Surrogate-model predictions

1. film of YRh₂(100) [Fd3̄m] on Na₃AgO₂(001) [Ibam]: ML-predicted r²SCAN+rVV10 (remark: this method failed a lab check: work of separation) ideal work of separation (W_sep) 2.13 J/m2
2. film of KZnF₃(110) [Pm3̄m] on SrTiO₃(110) [Pm3̄m]: ML-predicted r²SCAN+rVV10 ideal work of separation (W_sep) 2.3 J/m2
3. film of Sc₄C₃(110) [I4̄3d] on LiI(110) [Fm3̄m]: ML-predicted r²SCAN+rVV10 ideal work of separation (W_sep) 1.28 J/m2
4. Fd-3m PrPt2(100) on Pm-3m FeCo(110): ML-predicted r²SCAN+rVV10 ideal work of separation (W_sep) 3.53 J/m2
5. film of Ag(100) [Fm3̄m] on NbPd₃(001) [I4/mmm]: ML-predicted r²SCAN+rVV10 ideal work of separation (W_sep) 2.97 J/m2
6. film of AlB₂(0001) [P6/mmm] on SiC(110) [F4̄3m]: ML-predicted r²SCAN+rVV10 (remark: this method failed a lab check: work of separation) ideal work of separation (W_sep) 2.91 J/m2
7. film of TiB₂(0001) [P6/mmm] on ThP(100) [Fm3̄m]: ML-predicted r²SCAN+rVV10 ideal work of separation (W_sep) 3.04 J/m2
8. film of ScPt(110) [Pm3̄m] on In₂Ge₂O₇(010) [C2/m]: ML-predicted r²SCAN+rVV10 (remark: this method failed a lab check: work of separation) ideal work of separation (W_sep) 2.74 J/m2
9. film of SrNb₄O₆(001) [P4/mmm] on CuAu(001) [P4/mmm]: ML-predicted r²SCAN+rVV10 ideal work of separation (W_sep) 1.75 J/m2
10. C2/m Hf2Te(001) on Cmcm TaB(001): ML-predicted r²SCAN+rVV10 ideal work of separation (W_sep) 2.28 J/m2
11. Ccce AuSn4(001) on P4/nmm InBi(001): ML-predicted r²SCAN+rVV10 ideal work of separation (W_sep) 0.58 J/m2
12. film of W₅Si₃(100) [I4/mcm] on TiSi(210) [Pnma]: ML-predicted r²SCAN+rVV10 ideal work of separation (W_sep) 2.63 J/m2
13. film of TlI(010) [Cmcm] on ZrSiO₄(110) [I4₁/amd]: ML-predicted r²SCAN+rVV10 ideal work of separation (W_sep) 0.4 J/m2
14. film of Mo₂N(001) [I4₁/amd] on BaAg₅(101̄0) [P6/mmm]: ML-predicted r²SCAN+rVV10 ideal work of separation (W_sep) 1.91 J/m2
15. film of Ni₂In₃(101̄0) [P3̄m1] on NaBr(100) [Fm3̄m]: ML-predicted r²SCAN+rVV10 (remark: this method failed a lab check: work of separation) ideal work of separation (W_sep) 0.4 J/m2
16. film of Ge(111) [Fd3̄m] on CaBr₂(010) [Pnnm]: ML-predicted r²SCAN+rVV10 ideal work of separation (W_sep) 0.52 J/m2
17. RuAl(110) in contact with Al₂O₃(112̄0) (corundum structure): ML-predicted r²SCAN+rVV10 (remark: this method failed a lab check: a work of adhesion's change between two substrates) separation work 1.76 J/m2
18. film of CoSi₂(110) [Fm3̄m] on LuIr₂(100) [Fd3̄m]: ML-predicted r²SCAN+rVV10 ideal work of separation (W_sep) 3.81 J/m2
19. film of MoP(0001) [P6̄m2] on MgO₂H₂(0001) [P3̄m1]: ML-predicted r²SCAN+rVV10 (remark: this method failed a lab check: work of separation) ideal work of separation (W_sep) 0.73 J/m2
20. film of Pd₁₃Te₃(100) [Fd3̄m] on CoAl(100) [Pm3̄m]: ML-predicted r²SCAN+rVV10 ideal work of separation (W_sep) 4.27 J/m2
21. P63/mmc Os(10-10) on Fm-3m Ni(100): ML-predicted r²SCAN+rVV10 ideal work of separation (W_sep) 4.96 J/m2
22. Cmcm Pd3S(001) on P4/mmm CoPt(001): ML-predicted r²SCAN+rVV10 ideal work of separation (W_sep) 3.57 J/m2
23. film of Cr₃C₂(001) [Pnma] on YSi₂(103) [I4₁/amd]: ML-predicted r²SCAN+rVV10 ideal work of separation (W_sep) 3.47 J/m2
24. film of PrPt₂(100) [Fd3̄m] on Pt₂Si(112) [I4/mmm]: ML-predicted r²SCAN+rVV10 ideal work of separation (W_sep) 3.38 J/m2